Estimated by a model fitted to DFT

surrogate r²SCAN gives Pd migration by the interstitial mechanism in SiGe (F-43m) (ordered zinc-blende, charge +2) a migration barrier of 0.67 eV. estimated HSE predicts that the oxygen–fluorine complex (O(i)–F(O)) in cubic indium oxide has a binding energy (positive if they attract) (Fermi level at the host's own trapped hole's level) of -0.87 eV.